Machine-learning estimates, not calculations

SiC (carborundum) in #216, vacancy-assisted diffusion of substitutional Nb on Si sites, 3C, charge state -1 / ML-predicted r²SCAN / migration barrier 4.37 eV
ZrO2 (zirconium(IV) oxide) in #137, interstitial C (C_i) diffusion, tetragonal, charge state +2 / ML-predicted r²SCAN / migration barrier 1.27 eV
Si2N2O (disilicon dinitride oxide) in #36, interstitial Mn (Mn_i) diffusion, orthorhombic, charge state +1 / ML-estimated r²SCAN / migration barrier 0.35 eV
MoS2 (moly disulfide) in #194, interstitial Ru (Ru_i) diffusion, bulk 2H, charge state +1 / surrogate r²SCAN / migration barrier 1.29 eV
ZnSe (zinc monoselenide) in #216, vacancy-assisted diffusion of substitutional Sn on Zn sites, zinc-blende, charge state 0 / surrogate HSE06 / migration barrier 1.66 eV
HfO2 (hafnium(IV) oxide) in #29, interstitial Mn (Mn_i) diffusion, polar orthorhombic, charge state +1 / ML-r²SCAN / migration barrier 2.39 eV
In2O3 (diindium trioxide) in #206, interstitial C (C_i) diffusion, bixbyite, charge state 0 / ML-r²SCAN / migration barrier 2.07 eV
GeO2 (germanium(IV) oxide) in #136, interstitial Mn (Mn_i) diffusion, rutile, charge state 0 / surrogate r²SCAN / migration barrier 0.33 eV
ZrN (zirconium(III) nitride) in #225, vacancy-assisted diffusion of substitutional Si on N sites, rock-salt / estimated r²SCAN / migration barrier 4.07 eV
AlAs (aluminium arsenide) in #216, interstitial B (B_i) diffusion, zinc-blende, charge state 0 / surrogate HSE06 / migration barrier 1.21 eV
TaN (tantalum(III) nitride) in #187, vacancy-assisted diffusion of substitutional Se on Ta sites, WC-type / surrogate r²SCAN / migration barrier 3.84 eV
C (carbon) in #227, interstitial I (I_i) diffusion, diamond-cubic, charge state -1 / ML-estimated HSE06 / migration barrier 6.09 eV